Ag2BeSiTe4 (I-4, no. 82); ML-r2SCAN; effective mass of electrons: 0.39 m0